Estimates, from a fitted model

Each compound, then its ML-estimated lattice constant c [Angstrom]
Al2K4P11O20F (I4/mmm), 10.6
Li5RbS3 (P-6), 6.8
InAuO3 (R-3c), 14.5
Ba3Se2O7 (R-3c), 17.1
ZrY3Sb5 (P6_3/mcm), 6.3
Tl2Pr (P6/mmm), 5.4
Mg2Cs2C6S6N6O3 (P6_3cm), 11.9
Ba0.6K0.4O2 (I4/mmm), 9.3